Learned estimates of DFT results for possibly hypothetical materials

rhombohedral Bi2Se3 (0001) on top of monoclinic Bi2Se3O10 (11-1) / ML-r²SCAN+rVV10 with HSE06 band edges / valence band discontinuity ΔEv (positive if higher in Bi2Se3): 2.0 eV
Fm-3m RbBr(110) on Pnma YFeO3(110) / ML-r²SCAN+rVV10 with HSE06 band edges / valence band discontinuity ΔEv (positive if higher in RbBr): -0.5 eV
orthorhombic Gd3GaO6 (110) on top of tetragonal PbClF (001) / ML-r²SCAN+rVV10 with HSE06 band edges (remark: 4f levels left out) / valence band discontinuity ΔEv (positive if higher in Gd3GaO6): 0.7 eV
cubic LiI (100) on top of cubic NaCl (100) / ML-r²SCAN+rVV10 with HSE06 band edges / valence band discontinuity ΔEv (positive if higher in LiI): 2.2 eV
trigonal Nd2O2S (0001) on top of hexagonal Si3N4 (10-10) / ML-r²SCAN+rVV10 with HSE06 band edges (remark: 4f levels left out) / valence band discontinuity ΔEv (positive if higher in Nd2O2S): -0.6 eV
cubic NaF (100) on top of hexagonal PbI2 (0001) [4H polytype] / ML-r²SCAN+rVV10 with HSE06 band edges / valence band discontinuity ΔEv (positive if higher in NaF): -2.0 eV
rhombohedral Sb2TeSe2 (0001) on top of rhombohedral Bi2Se3 (0001) / ML-r²SCAN+rVV10 with HSE06 band edges / valence band discontinuity ΔEv (positive if higher in Sb2TeSe2): 0.7 eV
orthorhombic YF3 (010) on top of TiO2 (100) [P42/mnm] / ML-r²SCAN+rVV10 with HSE06 band edges / valence band discontinuity ΔEv (positive if higher in YF3): -2.9 eV
cubic Dy2O3 (110) on top of orthorhombic GeSe (001) / ML-r²SCAN+rVV10 with HSE06 band edges (remark: 4f levels left out) / valence band discontinuity ΔEv (positive if higher in Dy2O3): -2.9 eV
cubic Li2S (110) on top of orthorhombic LaScO3 (100) / ML-r²SCAN+rVV10 with HSE06 band edges / valence band discontinuity ΔEv (positive if higher in Li2S): 1.2 eV
orthorhombic SrSnO3 (001) on top of cubic RbAu (110) / ML-r²SCAN+rVV10 with HSE06 band edges / valence band discontinuity ΔEv (positive if higher in SrSnO3): -2.7 eV
orthorhombic Sr2Ge (001) on top of monoclinic Ag2ZnSiS4 (010) / ML-r²SCAN+rVV10 with HSE06 band edges / valence band discontinuity ΔEv (positive if higher in Sr2Ge): 2.1 eV
tetragonal TeO2 (100) on top of tetragonal InGaAs2 (100) [zincblende (110)] / ML-r²SCAN+rVV10 with HSE06 band edges / valence band discontinuity ΔEv (positive if higher in TeO2): -2.1 eV
cubic Si (100) on top of orthorhombic LaYO3 (001) / ML-r²SCAN+rVV10 with HSE06 band edges / valence band discontinuity ΔEv (positive if higher in Si): 3.4 eV
orthorhombic Gd3NbO7 (100) on top of Rb2SCl6 (110) [Fm-3m] / ML-r²SCAN+rVV10 with HSE06 band edges (remark: 4f levels left out) / valence band discontinuity ΔEv (positive if higher in Gd3NbO7): 0.0 eV
rhombohedral Cs2O (0001) on top of rhombohedral RbLuO2 (10-11), coincidence cell 2 / ML-r²SCAN+rVV10 with HSE06 band edges / valence band discontinuity ΔEv (positive if higher in Cs2O): 2.3 eV
rhombohedral Cs2O (0001) on top of orthorhombic SrZnO2 (100), coincidence cell 2 / ML-r²SCAN+rVV10 with HSE06 band edges / valence band discontinuity ΔEv (positive if higher in Cs2O): 1.8 eV
I41/a SrZnF4(001) on P63mc ZnO(11-20), fit 2 / ML-r²SCAN+rVV10 with HSE06 band edges / valence band discontinuity ΔEv (positive if higher in SrZnF4): -2.6 eV
cubic NaI (100) on top of rhombohedral CaSnF6 (01-12) / ML-r²SCAN+rVV10 with HSE06 band edges / valence band discontinuity ΔEv (positive if higher in NaI): 5.1 eV
Cmce P(010) on Fm-3m MgO(100) / ML-r²SCAN+rVV10 with HSE06 band edges / valence band discontinuity ΔEv (positive if higher in P): 1.8 eV
cubic CaF2 (110) on top of cubic ZnAl2O4 (100) / ML-r²SCAN+rVV10 with HSE06 band edges / valence band discontinuity ΔEv (positive if higher in CaF2): -2.0 eV
orthorhombic LaBO3 (101) on top of cubic InP (110) / ML-r²SCAN+rVV10 with HSE06 band edges / valence band discontinuity ΔEv (positive if higher in LaBO3): -2.5 eV
tetragonal CaWO4 (101) on top of tetragonal InGaAs2 (100) [zincblende (110)] / ML-r²SCAN+rVV10 with HSE06 band edges / valence band discontinuity ΔEv (positive if higher in CaWO4): -3.2 eV
cubic Ag2MoO4 (111) on top of orthorhombic RuAs2 (010) / ML-r²SCAN+rVV10 with HSE06 band edges / valence band discontinuity ΔEv (positive if higher in Ag2MoO4): -0.8 eV